Machine-learning estimates, not calculations

monoclinic HfO2, Ag_Hf-Lu_Hf complex by ML-estimated HSE06 -> stabilization energy of the pair in Ag_Hf(-1) + Lu_Hf(-1) → Ag_Hf–Lu_Hf(-2) 0.14 eV
quartz (SiO2) (P3221), nearest-neighbor pair of a Li interstitial and interstitial H by surrogate HSE06 -> binding energy in the neutral charge state 4.66 eV
SiC (P63mc), As on interstitial sites carrying total charge +1, 4H by ML-estimated r2SCAN -> long-range migration barrier 2.31 eV
InGaZnO4 (P2/m), Cd at a site normally held by In in the first coordination shell of La occupying one Zn site, an ordered alloy by ML-HSE06 (remark: shallow levels aren't counted) -> ε(+1/0) − E_V 0.32 eV
cubic diamond (C), interstitial Mn next to interstitial O by estimated HSE06 -> binding energy when E_F lies at the valence band's top 1.87 eV
zinc-blende ZnSe, F(Se) diffusing via V(Se), q = +3 by estimated r2SCAN -> migration barrier 1.5 eV
Si, As on interstitial sites with charge 0, diamond-cubic by ML-estimated r2SCAN -> rate-limiting migration barrier 0.23 eV
wurtzite BeO (P63mc), Hf on the Be sublattice as a nearest neighbour of the Re_Be substitutional defect by estimated HSE06 (remark: shallow levels aren't counted) -> +3/+2 ionization level above the VBM 4.45 eV
bixbyite In2O3, vacancy left by a missing In atom adjacent to one Mn atom in an interstitial position by surrogate HSE06 -> charge-conserving binding energy for v_In(-3) + Mn_i(+2) → v_In–Mn_i(-1) 4.51 eV
wurtzite GaN, vacancy of N next to interstitial Li by ML-predicted HSE06 (remark: shallow levels aren't counted) -> ε(+1/0) − E_V 2.41 eV
wurtzite AlN, Mn_Al-Te_N complex by ML-HSE06 (remark: shallow levels aren't counted) -> +2/+1 ionization level above the VBM 1.01 eV
zinc-blende CdTe, Li occupying one Cd site as a nearest neighbour of Br occupying one Te site by estimated HSE06 -> E_B (neutral) 2.12 eV
ZrO2 (P42/nmc), zinc migration by the vacancy mechanism, tetragonal, on Zr's site, paired with a vacancy of Zr, charge -6 by ML-r2SCAN -> migration enthalpy 2.53 eV
HfZrO4 (Pc), C on O's site next to P on Zr's site, an ordered alloy by ML-estimated HSE06 -> binding energy associated with C_O(+2) + P_Zr(+1) → C_O–P_Zr(+3) 2.62 eV
wurtzite ZnO, Ga on Zn's site next to interstitial C by ML-predicted HSE06 (remark: shallow levels aren't counted) -> charge transition level (+2/+1) below the conduction band minimum 1.39 eV
corundum (Al2O3), 1NN complex of the Ga-on-Al substitution with Sr substituting for Al by estimated HSE06 (remark: shallow levels aren't counted) -> thermodynamic charge transition level (-1/-3) from the valence band 7.76 eV
diamond-cubic Ge (Fd-3m), vacancy of Ge next to interstitial vanadium (V, which isn't a vacancy) by surrogate HSE06 -> pair binding energy for neutral pair from neutral constituents (isolated defects minus complex) 2.9 eV
zinc-blende InP, Nb on the In sublattice adjacent to a single Be atom replacing In by surrogate HSE06 -> binding energy at E_F = the valence band's top 0.54 eV
zinc-blende ZnS, interstitial Fe next to interstitial Ni by ML-predicted HSE06 -> association energy for Fe_i(+1) + Ni_i(0) → Fe_i–Ni_i(+1) 0.3 eV
zircon, ZrSiO4, diffusing Nb interstitials, q = +3 by ML-predicted r2SCAN -> migration barrier 0.58 eV
hafnon, HfSiO4, Zn_Si substitutional defect as a nearest neighbour of substitutional Si on the Hf site by ML-estimated HSE06 (remark: shallow levels aren't counted) -> ε(0/-1) above the valence band maximum 1.5 eV
zinc-blende AlAs, Si_Al-Sn_Al pair by ML-predicted HSE06 (remark: shallow levels aren't counted) -> transition level for +2/+1 relative to the VBM 2 eV
rutile (TiO2), Mn_Ti-Se_O pair by ML-estimated HSE06 (remark: shallow levels aren't counted) -> ε(+5/+4) − E_V 0.72 eV
β-Si3N4 (P63/m), complex of substitutional Ca on the Si sublattice and a Na_i interstitial by surrogate HSE06 -> reaction energy gain for Ca_Si(-2) + Na_i(+1) → Ca_Si–Na_i(-1) 1.7 eV
Cu2O (Pn-3m), interstitial Ti diffusion, cuprite, charge +1 by estimated r2SCAN -> energy barrier for diffusion (excluding formation) 0.69 eV
fluorite CeO2, single Ni interstitial immediately neighbouring a single Cl atom replacing O by ML-estimated HSE06 (remark: shallow levels aren't counted) -> transition level above valence band (+4/+3) 0.73 eV
molybdenite (MoS2) (P63/mmc), H_i defect immediately neighbouring the Ca_Mo substitutional defect by ML-estimated HSE06 -> binding energy (attraction positive) for Ca_Mo(-2) + H_i(+1) → Ca_Mo–H_i(-1) 1.4 eV
rutile GeO2, Cd_Ge-La_Ge pair by estimated HSE06 (remark: shallow levels aren't counted) -> transition level above valence band (0/-1) 0.97 eV
MgO, 0 state of vacancy-mediated Fe_Mg (V_Mg partner), rock-salt by surrogate r2SCAN -> diffusion barrier 2.52 eV
β-gallium oxide, C atom occupying an O lattice site complexed with the vanadium interstitial by ML-estimated HSE06 (remark: shallow levels aren't counted) -> (+2/+1) thermodynamic transition level above the valence band edge 2.12 eV
alpha-SnO (P4/nmm), B_Sn-F_i pair by surrogate HSE06 -> E_B (neutral) 0.99 eV
tetragonal SrTiO3, 1NN complex of F substituting for O with Ge on the Ti sublattice by estimated HSE06 -> binding energy in the neutral charge state -0.09 eV